1. orthorhombic Y$_2$SnAs [Cmcm, #63], (110) facet: ML-r²SCAN surface energy 0.97 J/m2
2. orthorhombic Li$_4$Sn$_{12}$Se$_{13}$S [P2$_1$2$_1$2$_1$, #19]: ML-r2SCAN+D4 mean lattice thermal conductivity with one isotope of each element at 300 K by the Boltzmann equation in r2SCAN 0.76 W/(m K)
3. amorphous Ti$_{0.6}$Zr$_{0.21}$Sr$_{0.19}$: ML-r²SCAN (remark: a learned potential made the glass; the modulus is about 15% above a fully relaxed glass's) Young's modulus 44.4 GPa
4. Bi9 In2 O18 Sm1 [R3m]: ML-G0W0 with spin-orbit coupling (remark: 4f levels left out) estimated band gap 2.92 eV
5. amorphous Ge$_{0.13}$Si$_{0.54}$Se$_{0.33}$: ML-r2SCAN+rVV10 (remark: a learned potential made the glass) Young's modulus 57 GPa
6. amorphous Sn2O3 on 4H-SiC: ML-r2SCAN with hybrid band edges (remark: a learned potential made the glass; this method failed a lab check) electron barrier -1.85 eV
7. crystalline Hf/a-HfSiO$_4$ interface: ML-r²SCAN (remark: a learned potential made the glass) unrelaxed work of separation 3.13 J/m²
8. tetragonal Mg$_{30}$MnCrO$_{32}$ [P4/mmm, #123]: ML-HSE estimated band gap 2.85 eV
9. triclinic MgPb$_2$NiO$_6$ [P1, #1]: ML-r²SCAN shear modulus 59 GPa
10. Ga(010) on MoN(10−11) (δ-MoN structure): ML-r2SCAN+rVV10 (remark: this method failed a lab check) work of separation 2.54 J/m²
11. amorphous Te$_{0.63}$S$_{0.37}$: ML-r2SCAN with HSE06's shift (remark: a learned potential made the glass; this method failed a lab check) estimated Tauc gap 0.59 eV
12. orthorhombic PdGa$_5$Rh$_6$ [Immm, #71]: ML-r²SCAN plasma frequency 3.83 eV
13. RuAl(110) on LiF(001) (rock salt structure): ML-r2SCAN+rVV10 with HSE06 band edges electron barrier 5.99 eV
14. orthorhombic Ca$_5$Al$_6$ [Cmmm, #65]: ML-r2SCAN+rVV10 shear modulus 24.8 GPa
15. a-La-Mg-Si-O (cation ratio La:Mg:Si = 52:31:17): ML-r²SCAN (remark: a learned potential made the glass) static dielectric constant 18.3
16. β-Ga2O3/β-Al0.5In0.5GaO3 on β-Al0.75In0.5Ga0.75O3(−201): an ML model of a dielectric-dependent hybrid with spin–orbit coupling (remark: this method failed a lab check) electron barrier from the first layer into the second 0.25 eV
17. Ge (100)–YAu interface: ML-r2SCAN with HSE06 band edges (remark: this method failed a lab check) electron barrier 0.22 eV
18. monoclinic CuAuTeS$_3$ [P2/c, #13], (100) facet, from the bulk band edges: ML-HSE ionization potential 5.34 eV
19. monoclinic Ti$_2$Ta$_2$HgSi [C2/m, #12], (100) facet: ML-r²SCAN surface energy 1.79 J/m2
20. CdS (000$\bar{1}$)–ZrSi interface: ML-r²SCAN interface energy -0.50 J/m²
21. orthorhombic Mn$_2$SnSiO$_6$ [I2$_1$2$_1$2$_1$, #24]: ML-HSE estimated band gap 2.70 eV
22. tetragonal H$_{12}$C$_{19}$ [P4$_2$/mmc, #131], substitutional cadmium impurity at the carbon site (Cd$_\text{C}$): an ML model of the study of a defect (r2SCAN, against HSE06's band edges) (remark: further charges may be stable) defect's formation energy in mid-gap, under the growth that favours it 3.92 eV
23. tetragonal AgZrSe$_2$ [I4$_1$/amd, #141], (107) facet: ML-GGA-PBEsol work function 4.34 eV
24. hexagonal Sr$_2$CaMoO$_6$ [P6$_3$/mmc, #194], (10$\bar{1}$2) facet: ML-r2SCAN+rVV10 surface energy 1.08 J/m2
25. Al (001) bonded to SiO$_2$ (111) (α-cristobalite type): ML-r2SCAN+rVV10 with HSE06 band edges electron barrier 4.20 eV
26. AlP (001)–TaCr$_2$ interface: ML-r2SCAN with HSE06 band edges (remark: this method failed a lab check) electron barrier 0.66 eV
27. amorphous Si57Ba25B18 oxide: ML-r2SCAN+rVV10 (remark: a learned potential made the glass) density 3.27 g/cm³
28. orthorhombic Ta$_{11}$S$_{18}$ [Pmna, #53]: ML-r2SCAN+rVV10 formation energy -1.26 eV/atom
29. orthorhombic K$_3$Sc$_3$SnS$_8$ [Ccce, #68]: ML-r²SCAN hole mass 0.93 m_e
30. Cu$_3$Au (111) bonded to fluorite-structured SrF$_2$ (110): ML-r2SCAN+rVV10 (remark: this method failed a lab check) work of separation 0.46 J/m²
31. amorphous In$_{0.6}$Sn$_{0.25}$Ga$_{0.15}$O$_{1.63}$: ML-r2SCAN+rVV10 (remark: a learned potential made the glass) formation energy -1.80 eV/atom
32. orthorhombic Tl$_2$HfO$_3$ [Cmcm, #63]: ML-r2SCAN+rVV10 bulk modulus 36.3 GPa